# Learned estimates of DFT results for materials that may not exist (not simulated directly)

When tetragonal KGdHf3Cd2O10 (I-4) is calculated with ML-r2SCANh, the static dielectric constant ε0 is 28.9. We ran ML-r2SCAN and r2SCAN+rVV10 on monoclinic TlThF5 (P21/c) and found that its static dielectric constant ε0 is 15.3. When orthorhombic Ba10Mg2Al2TeTa2W3O30 (Immm) is calculated with ML-r2SCAN+U, the static dielectric constant ε0 is 32.8. When monoclinic Cu2NiSnO4 (P2/m) is calculated with ML-r2SCAN+U and PBEsol+U, the static dielectric constant ε0 is 9.5. When orthorhombic NaSmGeO4 (Pnma) is calculated with ML-r2SCAN and PBEsol+U, the static dielectric constant ε0 is 9.2. When monoclinic Eu2Bi2B2S6O27 (Pm) is calculated with ML-r2SCAN and HSE06, the static dielectric constant ε0 is 11.7. When triclinic Li6SrPb2O6 (P-1) is calculated with ML-DFT (r2SCAN), the static dielectric constant ε0 is 13.2. When Mg2ScV2BiTe5Se5 (P21/c) is calculated with ML-DFT (r2SCAN), the static dielectric constant ε0 is 21.0. We ran ML-DFT (r2SCAN) on ZnAuF5 (P-1) and found that its static dielectric constant ε0 is 5.69. When rhombohedral LiTaF6 (R-3) is calculated with ML-DFT (r2SCAN), the static dielectric constant ε0 is 6.03. When trigonal Dy2O2Se (P-3m1) is calculated with ML-r2SCANh, the static dielectric constant ε0 is 12.8. When monoclinic GdTa3As6Pt3O30 (P21/c) is calculated with ML-DFT (r2SCAN), the static dielectric constant ε0 is 11.1. We ran ML-DFT (r2SCAN) on MgSeO4 (Cmcm) and found that its static dielectric constant ε0 is 6.6. We ran ML-DFT (r2SCAN) on Rb4PuF10 (P4/m) and found that its static dielectric constant ε0 is 6.6. We ran ML-r2SCAN and r2SCAN+rVV10 on rhombohedral Ba2NI (R-3m) and found that its static dielectric constant ε0 is 30.8. When tetragonal YTaPt2Sn2 (I-42d) is calculated with ML-DFT (r2SCAN), the static dielectric constant ε0 is 22.0.